Machine-learning estimates, not calculations

crystal & method & remark & work of separation [J/m²] \\
\hline
Fm-3m Co2MnSi(110) on I41/amd BaCu2O2(001) & estimated r²SCAN+rVV10 & this method failed a lab check: work of separation & 1.57 \\
Na(110) on GeO2(0001) (quartz structure) & estimated r²SCAN+rVV10 & this method failed a lab check: a work of adhesion's change between two substrates & 0.77 \\